Machine-learning estimates for known or invented materials (not calculations).

With ML-r2SCAN, we obtain for the Y-Ni-Au-In compound YNiAuIn (No. 216) a states at the Fermi level of 0.589 per eV per atom.
Calculations on the rubidium silver zinc selenide RbAgZnSe<sub>2</sub> (No. 67) with ML-r2SCAN+rVV10 yield a mean sound speed of 1.64 km/s.
With ML-r2SCAN, we obtain for the Sr-Cu-Al compound Sr<sub>2</sub>CuAl (No. 38) a bulk over shear modulus of 2.58.
Calculations on SAu<sub>4</sub> (No. 63) with ML-r2SCAN yield a permittivity at 633 nm (ε1) of 3.1.
Calculations on the strontium calcium zinc oxide SrCa<sub>2</sub>ZnO<sub>4</sub> (No. 63) with ML-r2SCAN yield a distance to the next valence band of 0.001 eV.
Calculations on the neutral oxygen vacancy in Ho<sub>8</sub>Bi<sub>3</sub>O<sub>8</sub>Te (No. 12) (O-rich) with ML-r2SCAN yield a unrelaxed formation energy of 7.1 eV.
Calculations on the Mg-Nb-Au compound MgNb<sub>2</sub>Au (No. 99) with ML-r2SCAN yield a lowest plasma frequency of 4.02 eV.
Calculations on tristrontium tetraphosphate (No. 2) (at 300 K) with ML-r2SCAN yield a frequency below which heat is carried (50%) of 54.5 cm-1.